Estimates from a network trained on simulations for real and hypothetical materials (not simulated directly).

ML-r2SCAN predicts that the orthorhombic Ge3NiSm(010) surface in No. 65 has a surface energy γ of 1.5 J/m^2.
ML-r2SCAN predicts that amorphous HfO2 with an Ag3Mn metal gate (remark: a learned potential made the glass) has an unrelaxed W_ad of 0.7 J/m^2.
ML-r2SCAN gives trigonal Cs4In2Na36S21 in No. 147 a hole effective mass m_p* of 10 m₀.
ML-r²SCAN+rVV10 with HSE06 band edges gives Sn incorporated on the W sublattice (Sn_{W}) in hexagonal Te2W in No. 194 (growth conditions giving the lowest defect formation energy) (remark: further charges may be stable) a defect formation energy with E_F halfway between the VBM and CBM of 2.2 eV.